Machine-learning estimates, not calculations

Crystal	Theory	Remark	Result
Fm-3m NaCl(110) on Cmc21 Ge2ON2(110)	surrogate r2SCAN+rVV10	-	work of interfacial separation 0.71 J/m2
interface between Ce(001) and RuO$_2$(110)	surrogate r2SCAN+rVV10	this method has passed no lab check, and failed one on pairs that react	work of separation (WoS) 5.4 J/m2
cubic ScSe(100) covered by cubic TmMg(110)	surrogate r2SCAN+rVV10	-	work of interfacial separation 1.48 J/m2
cubic ZnSe(110) covered by orthorhombic NiGe(101)	surrogate r2SCAN+rVV10	this method failed a lab check: work of separation	work of interfacial separation 1.04 J/m2